BaZrO3(100) covered by InN(10-10)
functional: ML-r2SCAN+rVV10 with HSE06 band edges
valence band discontinuity ΔEv (positive if higher in InN): 1.21 eV

PbTi3O7(001) covered by Ba5Sb4(001)
functional: ML-r2SCAN+rVV10 with HSE06 band edges
valence band discontinuity ΔEv (positive if higher in Ba5Sb4): 2.73 eV

BeSe(100) covered by SnS2(0001)
functional: ML-r2SCAN+rVV10 with HSE06 band edges
valence band discontinuity ΔEv (positive if higher in SnS2): -1.71 eV

InGaN2(010) [wurtzite (10-10)] covered by Ba3In2O6(001)
functional: ML-r2SCAN+rVV10 with HSE06 band edges
valence band discontinuity ΔEv (positive if higher in Ba3In2O6): -0.92 eV

Ge2Sb2Te5(0001) covered by ilmenite-type CaSnO3(01-12)
functional: ML-r2SCAN+rVV10 with HSE06 band edges
valence band discontinuity ΔEv (positive if higher in CaSnO3): -2.44 eV

MgSb2O6(101) covered by ThO2(111)
functional: ML-r2SCAN+rVV10 with HSE06 band edges
valence band discontinuity ΔEv (positive if higher in ThO2): 0.48 eV

Fm-3m NaCl(100) on Pm-3m BaSnO3(100)
functional: ML-r2SCAN+rVV10 with HSE06 band edges
valence band discontinuity ΔEv (positive if higher in NaCl): -0.43 eV

rhombohedral LaAlO3(10-11) covered by MgCl2(0001), coincidence cell 2
functional: ML-r2SCAN+rVV10 with HSE06 band edges
valence band discontinuity ΔEv (positive if higher in MgCl2): -2.14 eV

I41/amd GdVO4(110) on P3121 BaZnO2(10-10)
functional: ML-r2SCAN+rVV10 with HSE06 band edges
remark: 4f levels left out
valence band discontinuity ΔEv (positive if higher in GdVO4): -1.58 eV

LaInO3(001) covered by hexagonal Si3N4(11-20), coincidence cell 2
functional: ML-r2SCAN+rVV10 with HSE06 band edges
valence band discontinuity ΔEv (positive if higher in Si3N4): 1.08 eV

Ag2GeO3(011) covered by AlP(110)
functional: ML-r2SCAN+rVV10 with HSE06 band edges
valence band discontinuity ΔEv (positive if higher in AlP): 0.44 eV

Pn-3m Cu2O(110) on P3121 Te(10-10)
functional: ML-r2SCAN+rVV10 with HSE06 band edges
valence band discontinuity ΔEv (positive if higher in Cu2O): -0.54 eV

Cm InGa3N4(010) [wurtzite (11-20)] on F-43m InP(100), fit 2
functional: ML-r2SCAN+rVV10 with HSE06 band edges
valence band discontinuity ΔEv (positive if higher in InGa3N4): -0.57 eV

AlGaAs2(100) [zincblende (110)] covered by Bi12SiO20(100)
functional: ML-r2SCAN+rVV10 with HSE06 band edges
valence band discontinuity ΔEv (positive if higher in Bi12SiO20): -2.03 eV

Pnnm CaCl2(100) on Pa-3 RuSe2(100), fit 2
functional: ML-r2SCAN+rVV10 with HSE06 band edges
valence band discontinuity ΔEv (positive if higher in CaCl2): -2.61 eV

Fm-3m CaF2(110) on Cmcm Al2TiO5(010)
functional: ML-r2SCAN+rVV10 with HSE06 band edges
valence band discontinuity ΔEv (positive if higher in CaF2): -1.94 eV

Si(110) covered by K2O(110), coincidence cell 2
functional: ML-r2SCAN+rVV10 with HSE06 band edges
valence band discontinuity ΔEv (positive if higher in K2O): -2.04 eV

Ge(100) covered by NaI(100), coincidence cell 3
functional: ML-r2SCAN+rVV10 with HSE06 band edges
valence band discontinuity ΔEv (positive if higher in NaI): -2.51 eV

Cu2ZnSnS4(100) covered by GeSb2Te4(0001)
functional: ML-r2SCAN+rVV10 with HSE06 band edges
valence band discontinuity ΔEv (positive if higher in GeSb2Te4): 1.15 eV

TaON(100) covered by Mg3P2(100)
functional: ML-r2SCAN+rVV10 with HSE06 band edges
valence band discontinuity ΔEv (positive if higher in Mg3P2): 1.84 eV

GeSb2Te4(0001) covered by Mg4Ta2O9(0001)
functional: ML-r2SCAN+rVV10 with HSE06 band edges
valence band discontinuity ΔEv (positive if higher in Mg4Ta2O9): -1.65 eV

Fm-3m CaS(100) on Pcca BiGaO3(100)
functional: ML-r2SCAN+rVV10 with HSE06 band edges
valence band discontinuity ΔEv (positive if higher in CaS): 0.95 eV

KAgO(110) covered by RbCaF3(100)
functional: ML-r2SCAN+rVV10 with HSE06 band edges
valence band discontinuity ΔEv (positive if higher in RbCaF3): -3.85 eV

LiRhO2(10-14) covered by Lu2O3(110)
functional: ML-r2SCAN+rVV10 with HSE06 band edges
valence band discontinuity ΔEv (positive if higher in Lu2O3): -1.42 eV